formula; theory; remark; Φ_Bn [eV]
P63/mmc Ho(10-11) on Pnma Sb2S3(100); ML-r2SCAN+rVV10 with HSE06 band edges; "this method failed a lab check; 4f levels left out"; 0.54